Estimates from a network trained on simulations for materials that may not exist:

Q: What does ML-r²SCAN+rVV10 with HSE06 band edges give for a CaSe(100)/MgB4(101) junction?
A: The VBM of the film relative to the substrate is -2.19 eV.

Q: What does ML-r²SCAN+rVV10 with HSE06 band edges give for a Cu2O(110)/ScCl3(0001) junction?
A: The VBM of the film relative to the substrate is 3.66 eV.

Task: estimate the ML-r²SCAN+rVV10 with HSE06 band edges result for a HfGeO4(001)/Si(110) junction.
Answer: VBM of the film relative to the substrate -4.08 eV

Q: What does ML-r²SCAN+rVV10 with HSE06 band edges give for a Dy2O3(110)/LuNiSb(110) junction (remark: 4f levels left out)?
A: The VBM of the film relative to the substrate is -4.03 eV.

Task: estimate the ML-r²SCAN+rVV10 with HSE06 band edges result for a HfO2(010) [Pbca]/BaTe2(101) junction.
Answer: VBM of the film relative to the substrate -3.67 eV

Task: estimate the ML-r²SCAN+rVV10 with HSE06 band edges result for a ZnSnP2(110)/Ca2Ta2O7(110) junction.
Answer: VBM of the film relative to the substrate 1.56 eV

Q: What does ML-r²SCAN+rVV10 with HSE06 band edges give for an InVO4(001)/BeS(110) junction?
A: The VBM of the film relative to the substrate is -1.77 eV.

Task: estimate the ML-r²SCAN+rVV10 with HSE06 band edges result for F-43m ScNiBi(110) on P42/mnm SnO2(100).
Answer: VBM of the film relative to the substrate 3.59 eV

Task: estimate the ML-r²SCAN+rVV10 with HSE06 band edges result for a RbF(100)/Sm2O2Te(102) junction (remark: 4f levels left out).
Answer: VBM of the film relative to the substrate -5.68 eV

Q: What does ML-r²SCAN+rVV10 with HSE06 band edges give for F-43m ScNiSb(110) on P42/mnm SnO2(110), fit 2?
A: The VBM of the film relative to the substrate is 3.39 eV.

Q: What does ML-r²SCAN+rVV10 with HSE06 band edges give for a ZnGeN2(010)/SrMg2Sb2(0001) junction?
A: The VBM of the film relative to the substrate is -1.53 eV.

Task: estimate the ML-r²SCAN+rVV10 with HSE06 band edges result for P63/mmc Al5C3N(0001) on I23 Bi12GeO20(100).
Answer: VBM of the film relative to the substrate 1.76 eV

Task: estimate the ML-r²SCAN+rVV10 with HSE06 band edges result for an AgAlSe2(101)/CaTiO3(001) junction.
Answer: VBM of the film relative to the substrate 2.59 eV

Task: estimate the ML-r²SCAN+rVV10 with HSE06 band edges result for R-3 MgPSe3(0001) on Fm-3m SrS(100).
Answer: VBM of the film relative to the substrate -1.36 eV

Task: estimate the ML-r²SCAN+rVV10 with HSE06 band edges result for a MnTe(0001)/ZnSe(110) junction.
Answer: VBM of the film relative to the substrate 0.83 eV

Q: What does ML-r²SCAN+rVV10 with HSE06 band edges give for a La2Hf2O7(110)/GaSb(110) junction, fit 2?
A: The VBM of the film relative to the substrate is -3.22 eV.

Q: What does ML-r²SCAN+rVV10 with HSE06 band edges give for a ZnP2(001)/InN(10-10) junction?
A: The VBM of the film relative to the substrate is 0.51 eV.

Task: estimate the ML-r²SCAN+rVV10 with HSE06 band edges result for a SrGd2O4(001)/YScO3(001) junction, fit 2 (remark: 4f levels left out).
Answer: VBM of the film relative to the substrate -0.01 eV

Q: What does ML-r²SCAN+rVV10 with HSE06 band edges give for a Si2CN4(100)/Li3NbO4(110) junction?
A: The VBM of the film relative to the substrate is 1.30 eV.

Q: What does ML-r²SCAN+rVV10 with HSE06 band edges give for a cubic ZnS(110)/CaGeN2(110) junction?
A: The VBM of the film relative to the substrate is 0.05 eV.

Task: estimate the ML-r²SCAN+rVV10 with HSE06 band edges result for a BaTe2(101)/Dy2O3(110) junction (remark: 4f levels left out).
Answer: VBM of the film relative to the substrate 2.67 eV

Task: estimate the ML-r²SCAN+rVV10 with HSE06 band edges result for a Nb2O5(100)/CaO2(001) junction.
Answer: VBM of the film relative to the substrate -1.59 eV

Q: What does ML-r²SCAN+rVV10 with HSE06 band edges give for Fm-3m SnTe(100) on Pnnm RuSb2(101)?
A: The VBM of the film relative to the substrate is 0.26 eV.

Task: estimate the ML-r²SCAN+rVV10 with HSE06 band edges result for a LiF(100)/PdS(001) junction.
Answer: VBM of the film relative to the substrate -4.03 eV